* Y₂AlSbO₇ (Imma), absolute temperature 300 K: ML-r2SCAN+U lattice thermal conductivity κL for 100 nm grains 2.86 W/m-K
* MgAsSbO₆ (P4₂nm), absolute temperature 300 K: ML-DFT (r2SCAN) lattice thermal conductivity κL for 100 nm grains 12.8 W/m-K
* calcium hafnium sulfide (CaHfS₃) (Pnma), absolute temperature 300 K: ML-DFT (r2SCAN) lattice thermal conductivity κL for 100 nm grains 1.83 W/m-K
* K8NaAg7F40 (C2/c), at 300 K: ML-DFT (r2SCAN) lattice thermal conductivity κL for 100 nm grains 0.67 W/m-K
* CsV₂Cl₇ (P2₁/m), absolute temperature 300 K: ML-r2SCAN+U+rVV10 lattice thermal conductivity κL for 100 nm grains 0.66 W/m-K
* defect chalcopyrite zinc aluminum telluride, absolute temperature 300 K: ML-DFT (r2SCAN) lattice thermal conductivity κL for 100 nm grains 3.10 W/m-K
* FeGaTiO₅ (Cc), absolute temperature 300 K: ML-r2SCAN+U lattice thermal conductivity κL for 100 nm grains 4.04 W/m-K
* Fr₆Cs₃Tm₂In₄F₂₇ (C222), absolute temperature 300 K: ML-DFT (r2SCAN) lattice thermal conductivity κL for 100 nm grains 0.54 W/m-K
* Li₃Lu(NdO₃)₂ (P2₁/c), absolute temperature 300 K: ML-DFT (r2SCAN) lattice thermal conductivity κL for 100 nm grains 1.75 W/m-K
* LiNbS₂ (P6₃/mmc), absolute temperature 300 K: ML-DFT (r2SCAN) lattice thermal conductivity κL for 100 nm grains 9.4 W/m-K
* Sr₆TeSe₅ (C2/m), absolute temperature 300 K: ML-r2SCAN+rVV10 lattice thermal conductivity κL for 100 nm grains 4.8 W/m-K
* Y3Ga5O12 (Ia-3d), at 300 K: ML-DFT (r2SCAN) lattice thermal conductivity κL for 100 nm grains 4.14 W/m-K
* Cs₂PdBi₂ (Cmcm), absolute temperature 300 K: ML-DFT (r2SCAN) lattice thermal conductivity κL for 100 nm grains 0.330 W/m-K
* CdIn₄P₄S (R3m), absolute temperature 300 K: ML-r2SCAN+rVV10 lattice thermal conductivity κL for 100 nm grains 8.0 W/m-K
* Ca₅ZnZr₆O₁₈ (Cc), absolute temperature 300 K: ML-r2SCAN+U lattice thermal conductivity κL for 100 nm grains 2.13 W/m-K
* olivine-type Mn₂GeSe₄, absolute temperature 300 K: ML-DFT (r2SCAN) lattice thermal conductivity κL for 100 nm grains 1.19 W/m-K
* Ag₃SiP₇ (P2₁/m), absolute temperature 300 K: ML-DFT (r2SCAN) lattice thermal conductivity κL for 100 nm grains 1.46 W/m-K
* Ba₂ZnAsP (P2₁/m), absolute temperature 300 K: ML-r2SCAN+rVV10 lattice thermal conductivity κL for 100 nm grains 1.41 W/m-K
* K₃Al₂F₉ (P6₃/mmc), absolute temperature 300 K: ML-DFT (r2SCAN) lattice thermal conductivity κL for 100 nm grains 1.05 W/m-K
* Ac₄NiMn₃O₁₂ (I4₁/a), absolute temperature 300 K: ML-r2SCAN+U lattice thermal conductivity κL for 100 nm grains 2.10 W/m-K
* rubidium lead bromide (RbPbBr₃) (P6₃/mmc), absolute temperature 300 K: ML-r2SCAN+rVV10 lattice thermal conductivity κL for 100 nm grains 0.386 W/m-K
* vanadyl phosphate (VO(PO₄)) (Cc), absolute temperature 300 K: ML-DFT (r2SCAN) lattice thermal conductivity κL for 100 nm grains 4.22 W/m-K
* La₃Cu₄ScO₈ (P6₃/mmc), absolute temperature 300 K: ML-DFT (r2SCAN) lattice thermal conductivity κL for 100 nm grains 2.83 W/m-K
* Ac₂PdSe₃S₃ (P2₁/m), absolute temperature 300 K: ML-r2SCAN+rVV10 lattice thermal conductivity κL for 100 nm grains 1.30 W/m-K
* La₃Rh₅Se₁₂ (Ia-3d), absolute temperature 300 K: ML-DFT (r2SCAN) lattice thermal conductivity κL for 100 nm grains 1.90 W/m-K
* Ba3Nb2O2(SbO4)4 (P-1), at 300 K: ML-DFT (r2SCAN) lattice thermal conductivity κL for 100 nm grains 1.46 W/m-K
* SrMg2FeH8 (P-3m1), at 300 K: ML-DFT (r2SCAN) lattice thermal conductivity κL for 100 nm grains 4.9 W/m-K
* Pm4EuTi4AgP4O26 (P2), at 300 K: ML-DFT (r2SCAN) lattice thermal conductivity κL for 100 nm grains 1.27 W/m-K
* MnGeTeO6 (P6322), at 300 K: ML-r2SCAN+U lattice thermal conductivity κL for 100 nm grains 6.4 W/m-K
* FrNaF₃ (I4/mcm), absolute temperature 300 K: ML-DFT (r2SCAN) lattice thermal conductivity κL for 100 nm grains 1.26 W/m-K
* Ba2ZnCuGa2F14 (P-1), at 300 K: ML-DFT (r2SCAN) lattice thermal conductivity κL for 100 nm grains 1.27 W/m-K
* Ba₂O₃S (P1), absolute temperature 300 K: ML-r2SCAN+rVV10 lattice thermal conductivity κL for 100 nm grains 1.28 W/m-K